ML-r²SCAN+rVV10 with HSE06 band edges predicts that P-3m1 PtSe2(0001) on I-42d CuGaTe2(110) (remark: this method failed a lab check) has an electron barrier of 0.91 eV. ML-r²SCAN+rVV10 predicts that the (100) face of Cu2HfO4 in P-1 has a surface energy of 1.08 J/m2. ML-r2SCAN predicts that crystalline Mo3Rh on amorphous ZrO2 (remark: a learned potential made the glass; this method failed a lab check) has an effective work function of 4.07 eV. ML-r2SCAN gives a neutral vacancy on the vanadium sublattice in B4V3 in C2/m (V-rich) a defect formation energy of 3.44 eV. ML-r²SCAN+rVV10 gives the X1 oxyorthosilicate-structured La2SiO5 (−101)/Pb (111) interface (remark: this method failed a lab check) a work of separation of 0.49 J/m². ML-r²SCAN+rVV10 predicts that the (20-21) surface of CaAg6Al4 in P-6m2 has a work function of 4.10 eV. ML-HSE06 gives amorphous Si57Ta43 oxynitride with 39% N (remark: a learned potential made the glass) an estimated gap with tail states of 3.21 eV. ML-r²SCAN with hybrid band edges predicts that amorphous Ba1O0.33Mg0.78 on GaAs (remark: a learned potential made the glass; this method failed a lab check) has an electron barrier of 1.04 eV.